Estimates for ideal, clean interfaces

crystal, theory, remark, work of separation [J/m²]
hexagonal Ru(10-10) on a rhombohedral SrUO4(01-12) substrate, ML-estimated r²SCAN+rVV10, this method failed a lab check: work of separation, 1.77
Pm-3m CuAu3(100) on Fm-3m PbS(100), ML-estimated r²SCAN+rVV10, this method failed a lab check: work of separation, 1.21
cubic ScPt(111) on a cubic Fe(110) substrate, ML-estimated r²SCAN+rVV10, -, 3.25
hexagonal Ti2AlC(0001) on a hexagonal BeO(0001)B substrate, ML-estimated r²SCAN+rVV10, this method failed a lab check: work of separation, 2.85
hexagonal SrAg5(10-10) on a TaN(10-10) (P-6m2) substrate, ML-estimated r²SCAN+rVV10, -, 1.84
orthorhombic Cu3Ge(001) on a cubic SrZrO3(100) substrate, ML-estimated r²SCAN+rVV10, this method failed a lab check: work of separation, 1.33
Imma Zn2SnO4(001) [spinel (100)] on P63mc InN(11-20), ML-estimated r²SCAN+rVV10, -, 1.93
Pm-3m TiRu(110) on P63mc BeO(10-10), ML-estimated r²SCAN+rVV10, this method failed a lab check: work of separation, 2.03